Approximate values: calculated results with some random noise added.

Estimated ΔEm for migration in the (1 0 0) plane for interstitial Br (Br_i) diffusion in monoclinic HfO2 (q=+1) (approximate r²SCAN): about 1.7 eV.
Going by approximate HSE, the energy barrier for three-dimensional migration for Mo migration by the interstitial mechanism in Y3Al5O12 (Ia-3d, garnet, charge +2, unpaired electrons: 2) should be about 1.2 eV.
System: Al migration by the vacancy mechanism in TaC (Fm-3m, rock-salt, on Ta's site, paired with a vacancy of Ta) (remark: The lowest form has the vacancy as far from the guest as the definition allows, so they may repel, and be kept together only by the definition); functional: approximate r²SCAN; energy barrier for three-dimensional migration: 5.02 eV.
In the approximate r²SCAN description of interstitial Hf (Hf_i) diffusion in wurtzite BeO (q=+4), the ΔEm for migration in the (0 0 1) plane is about 2.01 eV.
According to approximate HSE, the ΔEm for migration in the (1 0 0) plane for Ga migration by the interstitial mechanism in ZrO2 (P21/c, monoclinic, charge +3) equals about 1.6 eV.
The predicted [0 0 1] migration barrier for interstitial As (As_i) diffusion in β-Si3N4 (q=+1), using approximate HSE, is about 0.21 eV.
For the [1 0 1] migration barrier of interstitial W (W_i) diffusion in monoclinic ZrO2 (q=+6) (remark: r2SCAN's barrier changed by -0.81 eV from the smaller supercell to the larger, so it may not be converged in the cell's size; The r2SCAN search in 96 sites also met a path whose top is at only about 2.0 eV), approximate r²SCAN yields 2.1 eV.
